1. a-SnGeSe (atomic ratio Sn:Ge:Se = 4:71:25): ML-r2SCAN meta-GGA (remark: a learned potential made the glass) static dielectric constant 24.3
2. hexagonal NbW<sub>17</sub>S<sub>36</sub> [P-6m2]: ML-HSE06+D3 formation energy -0.88 eV per atom
3. Sc3CoC4 on Si(001), with segregated Sb: ML-r2SCAN with HSE06 band edges (remark: this method failed a lab check) electron barrier 0.22 eV
4. rhombohedral antimony [R-3m], dilute limit of Hf doping: ML-r2SCAN+rVV10 heat of solution from its element 0.71 eV
5. Ge3MoN3 [P-62m], (10-12) surface: ML-r2SCAN meta-GGA surface energy 0.88 J/m²
6. NiZr2O5 [C2/c], at 300 K: ML-r2SCAN+U isotopically pure lattice thermal conductivity 5.7 W/(m K)
7. monoclinic Ba<sub>2</sub>ZnSi<sub>2</sub>S<sub>7</sub> [C2/c]: ML-r2SCAN meta-GGA (remark: without LO-TO splitting) highest zone-center phonon frequency 582 cm⁻¹
8. orthorhombic Cu<sub>3</sub>Nb<sub>2</sub>Ni<sub>2</sub>RuO<sub>8</sub> [Cmm2], (100) face: ML-r2SCAN meta-GGA surface energy 0.95 J/m²